alumina with a largely disordered Ta₃Ca metal gate was studied in ML-r2SCAN meta-GGA (remark: a learned potential made the glass), where its W_sep (unrelaxed) equals 3.99 J m⁻².